MgSc2S4(100) with a trigonal Si3N4(10-10) overlayer, fit 2 was studied in ML-r2SCAN+rVV10 (remark: this method failed a lab check), where its work per unit area to separate the interface into two free surfaces equals 1.92 J/m².

La2Te2O7 (P2/c) was studied in ML-r2SCAN, where its optical permittivity ε_opt equals 4.16.